Machine-learning estimates, not calculations

| Formula | Symmetry | System | Theory | Remark | Result |
|---|---|---|---|---|---|
| cubic diamond (carbon) | - | fluorine on a lattice site adjacent to titanium on a lattice site | estimated HSE06 hybrid DFT | shallow levels aren't counted | acceptor ionization energy (0/1−) 3.08 eV |
| monoclinic ZrO2 | P21/c | Cl on O's site next to Te on O's site | ML-estimated HSE06 hybrid DFT | shallow levels aren't counted | trap level Et − Ev (7+/5+) 0.5 eV |